Learned estimates of DFT results.

| Formula | Symmetry | System | Functional | Remark | Result |
|---|---|---|---|---|---|
| (110)-oriented orthorhombic Al4CON2 surface | Pmn21, no. 31 | from the bulk band edges | ML-DFT-r2SCAN | - | ionization potential 5.51 eV |
| orthorhombic Cu3NbSe2S2 | Cmm2, no. 35 | F dopant on a S site (F_S) | ML-r2SCAN with HSE06 band edges | further charges may be stable | transition level above valence band (+1/0) 1.50 eV |